cubic MoZn4V7Ti4 [No. 221] by ML-r²SCAN => SOC-corrected cohesive energy 4.02 eV/atom
hexagonal ZnAu4C2As [No. 187] by ML-r²SCAN => SOC-corrected cohesive energy 4.01 eV/atom
tetragonal Cd2Ti4Y [No. 139] by ML-r²SCAN => SOC-corrected cohesive energy 3.61 eV/atom
monoclinic Be2RbF5 [No. 11] by ML-r²SCAN+rVV10 => SOC-corrected cohesive energy 5.15 eV/atom
tetragonal Sn2Tb2Eu2O [No. 139] by ML-r²SCAN => SOC-corrected cohesive energy 4.68 eV/atom
orthorhombic GaZn5Rh6 [No. 65] by ML-r²SCAN => SOC-corrected cohesive energy 3.99 eV/atom
monoclinic YTlK2O4 [No. 10] by ML-r²SCAN => SOC-corrected cohesive energy 4.41 eV/atom
InHfZn [P4/nmm] by ML-r²SCAN => SOC-corrected cohesive energy 3.41 eV/atom